Estimated by a model fitted to DFT

surrogate HSE06 predicts that the (Cl(P)–Zn(In)) defect complex in InP has a binding energy (positive if they attract) (between neutral defects) of 1.89 eV.
ML-predicted HSE06 gives the (K(i)–O(i)) defect complex in quartz (SiO2) in #154 a binding energy (positive if they attract) (K_i(+1) + O_i(+1) → K_i–O_i(+2)) of -0.76 eV.
estimated HSE06 gives the (V(O)–Na(i)) defect complex in baddeleyite (ZrO2) a binding energy (positive if they attract) (v_O(-1) + Na_i(+1) → v_O–Na_i(0)) of 0.98 eV.
ML-estimated HSE06 gives Na on Sc's site next to Si on Sc's site in cubic Sc2O3 in Ia-3 a binding energy (positive if they attract) (Na_Sc(-2) + Si_Sc(+1) → Na_Sc–Si_Sc(-1)) of 0.88 eV.
ML-predicted HSE06 predicts that the (C(Si)–Ni(i)) defect complex in zinc-blende SiC has a binding energy (positive if they attract) (C_Si(0) + Ni_i(+2) → C_Si–Ni_i(+2)) of 0.95 eV.
estimated HSE06 predicts that the (C(O)–Hf(Y)) defect complex in cubic Y2O3 in #206 has a binding energy (positive if they attract) (C_O(-2) + Hf_Y(+1) → C_O–Hf_Y(-1)) of 1.3 eV.
ML-predicted HSE06 gives a complex of interstitial Fe and interstitial vanadium in theta-Al2O3 a binding energy (positive if they attract) (between neutral defects) of 0.75 eV.
ML-HSE06 gives the (Mn(Al)–V(N)) defect complex in AlN a binding energy (positive if they attract) (between neutral defects) of 3.46 eV.